Estimated by a model fitted to DFT

| Crystal | Space group | Case | Functional | Result |
|---|---|---|---|---|
| Si | Fd-3m | Au migration by the vacancy mechanism, diamond-cubic, on Si's site, paired with a vacancy of Si, charge +1 | surrogate r2SCAN | kinetic barrier to long-range diffusion 1.18 eV |
| garnet Y3Al5O12 | - | Ga interstitial in the +1 charge state | surrogate HSE06 | activation energy for migration 0.71 eV |